Machine-learning estimates, not calculations

## P-6m2 MoC(10-10) on P42/mnm TaO2(110)
ML-r2SCAN+rVV10 results
work of separation W_sep: 2.5 J/m^2

## defect chalcopyrite ZnIn2Se4(001)/cubic NaCl(110) junction
ML-r2SCAN+rVV10 results
work of separation W_sep: 0.5 J/m^2

## half-Heusler YPtSb(100)/hexagonal LaBr3(11-20) junction
ML-r2SCAN+rVV10 results
work of separation W_sep: 0.6 J/m^2

## rhombohedral Ba2NF(0001)/SnSe(100) (Pnma) junction
ML-r2SCAN+rVV10 results
work of separation W_sep: 0.5 J/m^2

## monoclinic MoO2(010)/tetragonal K2MgH4(001) junction
ML-r2SCAN+rVV10 results
remark: this method failed a lab check: work of separation
work of separation W_sep: 1.2 J/m^2

## cubic LaS(100)/tetragonal Zr2Si(211) junction
ML-r2SCAN+rVV10 results
work of separation W_sep: 1.6 J/m^2

## Ti(0001) on ReB2(10−10) (rhenium diboride structure)
ML-r2SCAN+rVV10 results
remark: this method has passed no lab check, and failed one on pairs that react
work of separation W_sep: 6 J/m^2

## P63/mmc Ti(10-10) on Pm-3m HoTl(111)
ML-r2SCAN+rVV10 results
work of separation W_sep: 2.9 J/m^2